Neural-network predictions for real and hypothetical materials (not first-principles results).

Q: What does ML-r2SCAN give for BeZnTe2Se4O4 (Pmn21)?
A: The widest phonon gap is 195 cm-1.

Task: estimate the ML-r2SCAN shifted to the HSE06 gap result for NaAgF4 (C2/c, no. 15).
Answer: refractive index at 589 nm 1.8

Task: estimate the ML-r2SCAN+rVV10 result for Sr4SbP2 (I-42d).
Answer: interband ε2 (0.75 eV) 12

Task: estimate the ML-r2SCAN+rVV10 result for a-Nb37B29N24H10 (ρ = 3.148 g/cm³) (remark: a learned potential made the glass).
Answer: mean bond length 1.90 Å

Q: What does ML-r2SCAN+rVV10 give for Cs3La3HfS8 (R-3m, no. 166)?
A: The hole mass (in the ab plane) is 1.0 m_e.

Task: estimate the ML-r2SCAN result for GeV (P213, no. 198).
Answer: highest phonon frequency 325 cm-1

Q: What does ML-r2SCAN give for CoNi8 (I4/mmm, no. 139)?
A: The log moment slope with log volume is 0.6.

Task: estimate the ML-r2SCAN result for Y3ScSnS7 (P63).
Answer: vibrational free energy (100 K) 31 meV/atom

Q: What does ML-r2SCAN give for MgLa2Al3 (P-3m1)?
A: The highest plasma frequency is 3.1 eV.

Task: estimate the ML-r2SCAN result for FeCo2NiRh2 (Cmmm, no. 65).
Answer: magnetisation 1.57 T

Task: estimate the ML-r2SCAN result for YbZr2Ga3 (R-3m, no. 166).
Answer: Young's modulus 143 GPa

Task: estimate the ML-r2SCAN+rVV10 result for HfC10N2H8Cl4 (P-1).
Answer: gap slope with pressure -95 meV/GPa